ML estimates (not simulated directly).

ML-r²SCAN+rVV10 with HSE06 band edges gives P4mm BaTiO3(110) on F-43m GaP(100) a VBO (BaTiO3 − GaP) of -2.98 eV.

ML-DFT (r2SCAN) predicts that Ca4PtN (C2/c) has a formation energy of -0.75 eV atom⁻¹.

ML-DFT (r2SCAN) predicts that CaMgCu2As2 (No. 11) has a modulus of elasticity in shear of 42.0 GPa.

ML-GW (G0W0@r²SCAN) predicts that CaCu2O3 (No. 65) has a predicted Eg of 2.16 eV.

ML-DFT (r2SCAN) gives the (001) surface of Mo4Rh9Pt7 (Pmm2) a surface formation energy of 2.03 J/m².

ML-DFT (r2SCAN) predicts that the (102) facet of anti-ThCr2Si2-type Ho2BiO2 has a work function φ of 3.58 eV.

ML-DFT (r2SCAN) predicts that the (001) facet of La3ScO7 (No. 63) (from the bulk band edges) has an IP of 5.44 eV.

ML-r²SCAN+rVV10 gives the YPt2(100)/Ho2O3(100) interface (remark: this method failed a lab check) a W_sep of 2.29 J/m².